Note: every value here is a machine-learned estimate of the named method's result; none was calculated or measured. Some random noise has been added.

The ML-predicted HSE06 value of the interstitial trapping energy (energy before capture minus energy after, neutral charge states throughout) for the Ru interstitial attached to a vacant site bordered by one B in substitutional positions in silicon is 4.7 eV.
We report the ML-predicted r2SCAN interfacial segregation energy (energy at the preferred interface site, taking the semiconductor interior as zero) for an interstitial Hf atom at the Ge(110) face beneath a layer of NbIr3 (relaxed from COD 1538111) (remark: an idealized interface) as about -3.26 eV.
Method: ML-predicted r2SCAN; property: interface segregation energy; structure: the Au interstitial at the buried interface of V3Pt-covered Si(111) (remark: an idealized interface); value: -1.7 eV.
The ML-predicted r2SCAN data give the segregation energy (final minus initial energy as the dopant leaves the semiconductor interior for the best interface site) for Sb occupying one Si site at the Si(001) face beneath a layer of TaC (remark: an idealized interface) as -0.4 eV.
ML-predicted HSE06 binding energy (cost of moving the two defects far apart, all species neutral) for SiGe, ordered as zinc blende (the real alloy is random) with Ru occupying one Ge site sitting right next to Se substituting for Si: about 2.0 eV.
